Surrogate-model predictions

We ran surrogate DFT-r2SCAN on interstitial molybdenum diffusion in Cu2O (space group #224) (cuprite, net charge +4) and found that its migration barrier is 1.08 eV.
We ran estimated DFT-HSE06 on Al on B's site next to Cd on B's site in h-BN (space group P63/mmc) (remark: shallow levels aren't counted) and found that its (0/-) defect level above the top of the valence band is 2.05 eV.
When a defect pair of phosphorus substituting for gallium and germanium substituting for gallium (PGa–GeGa) in GaN is calculated with ML-predicted DFT-HSE06, the binding energy of the complex (neutral pair from neutral constituents, > 0 is attractive) is 0.27 eV.
When a defect pair of an indium monovacancy and beryllium substituting for indium (VIn–BeIn) in cubic In2O3 is calculated with ML-DFT-HSE06, the binding energy of the complex (Fermi level at the host's own trapped hole's level, > 0 is attractive) is 0.75 eV.
When N on O's site next to interstitial N in Si2N2O (space group Cmc21) is calculated with surrogate DFT-HSE06, the binding energy of the complex (neutral pair from neutral constituents, > 0 is attractive) is 2.04 eV.
We ran ML-predicted DFT-HSE06 on As on O's site next to Na on Sr's site in tetragonal SrTiO3 (space group I4/mcm) (remark: shallow levels aren't counted) and found that its (2+/0) defect level below the bottom of the conduction band is 1.59 eV.
We ran ML-predicted DFT-HSE06 on a defect pair of copper in an interstitial position and tin substituting for indium (Cu_i–Sn_In) in InP and found that its binding energy of the complex (Sn_In^+ + Cu_i^+ + 2 e⁻ -> (Sn_In–Cu_i)^0, > 0 is attractive) is -0.29 eV.
We ran estimated DFT-HSE06 on a defect pair of nitrogen in an interstitial position and indium substituting for zirconium (N_i–In_Zr) in baddeleyite (ZrO2) and found that its binding energy of the complex (neutral pair from neutral constituents, > 0 is attractive) is 2.46 eV.